Neural-network predictions (not calculations):

ML-r²SCAN with HSE06 band edges run on barium gold oxide (BaAu2O4) in I41/a, F on the O site (remark: further charges may be stable) finished: (0/+) defect level above the top of the valence band = 1.8 eV
ML-HSE06 with spin–orbit coupling run on In0.3125Al0.6875As0.6875P0.3125/In0.5625Al0.4375As on GaAs(001) (remark: this method failed a lab check) finished: ΔEv (In0.3125Al0.6875As0.6875P0.3125 relative to In0.5625Al0.4375As) = -0.4 eV
ML-r2SCAN meta-GGA run on amorphous silicon titanium strontium oxynitride (Ti/(Si+Ti+Sr) = 0.34, Sr/(Si+Ti+Sr) = 0.14, N/(N+O) = 0.44) (remark: a learned potential made the glass) finished: static dielectric constant ε0 = 14
ML-r2SCAN meta-GGA run on scandium palladium germanide (ScPdGe3) in Pm-3n finished: heat of formation = -0.3 eV atom⁻¹